YAlSb2O8 (R-3c), (10-14) facet / ML-r2SCAN+rVV10 / ionization energy: 7.0 eV
Mg3SeS2 (C2), (100) facet / ML-r2SCAN meta-GGA / ionization energy: 6.4 eV
PbBr2 (P-3m1), (0001) facet / ML-r2SCAN+rVV10 / ionization energy: 7.1 eV
HfAl2O6 (C2/m), (001) surface / ML-r2SCAN+U+rVV10 / ionization energy: 7.1 eV
MnIn2Te3Se (Pmm2), (001) surface / ML-r2SCAN+rVV10 / ionization energy: 5.5 eV
Be2TeSe (Pmm2), (010) surface / ML-r2SCAN+rVV10 / ionization energy: 5.7 eV
Sr4TiN4 (Cmcm), (110) facet / ML-r2SCAN meta-GGA / ionization energy: 2.0 eV
PuSc2Cd3Te5S2 (Cc), (010) surface / ML-r2SCAN+rVV10 / ionization energy: 4.8 eV